Estimates, from a fitted model

Columns: ML-estimated band gap [electron volts]; ML-estimated highest optical phonon frequency [cm-1]; ML-estimated melting temperature T_m [kelvin]; ML-estimated formation enthalpy [eV/atom]
Ni2ScO4 (C2/c) | 1.15 660 1848 -2.14
AgNa2SbSe4 (I-42m, tetragonal) | 1.48 241 771 -0.58
Ti3BaSiGeO11 | 3.40 1019 1614 -3.06
Y2P0.03As1.97C3 | 1.27 1395 1678 -0.48
Sb4Hg11Ga4Br16 | 2.32 243 567 -0.64
CaTl2GeSe4 | 1.56 289 1043 -0.83
rubidium lanthanum terbium sulfide (RbLa0.5Tb0.5S2) | 3.64 260 1782 -2.13
barium strontium arsenide (BaSr2As2) | 1.63 156 1653 -1.28
Cs2Ga2P2S9 | 3.40 590 975 -0.94
ZnB2O4 | 6.36 1142 1615 -2.52
K2SnAu1.9Al0.1O4 (P-1, triclinic) | 2.70 746 1051 -1.30
Bi2Zr1.98Si0.02O7 | 3.10 785 1708 -2.56
thulium iron sulfide (Tm8Fe2S15) (I4_1cd, tetragonal) | 1.37 365 1720 -2.00
Pb2Pr2Se2O5 | 1.90 559 1409 -2.14
CsH2Br3O9 | 5.23 1436 466 -0.45
Cu0.03I2Pb0.97 | 2.38 111 680 -0.59
barium rhodium sulfide (BaRh2S4) | 1.15 376 1498 -1.04
GaCdAsSe | 1.36 253 1341 -0.54
SiNiO3 | 4.65 1001 1771 -2.38
BP0.2N0.8 | 3.87 1170 1935 -1.11
barium gallium bismuth oxide (BaGa2.8Bi1.2O7) | 3.31 825 1525 -2.15
Mg0.92Hg0.08Te (F-43m) | 2.61 283 1338 -0.98
barium platinum osmium oxide (Ba2PtOsO6) | 0.44 702 1698 -1.93
Nd4FeSb2S10 | 0.94 364 1400 -1.54
NiPdBr4 | 1.84 276 734 -0.59
Nd2B6Br6O15 | 4.44 1364 875 -2.06
cobalt manganese oxide (CoMn2O3) | 3.08 426 1793 -1.76
barium zinc oxide (BaZn2O3) | 3.78 599 1754 -2.22
rubidium scandium zinc selenide (RbScZnSe3) | 2.04 283 1398 -1.52
Sb2W6S4O29 | 3.37 1178 885 -1.76
ZnSb1.8Nb0.2O6 (P4_2/mnm, tetragonal) | 3.42 838 1585 -1.77
CrB2Mg6O12 | 2.90 1255 1628 -2.78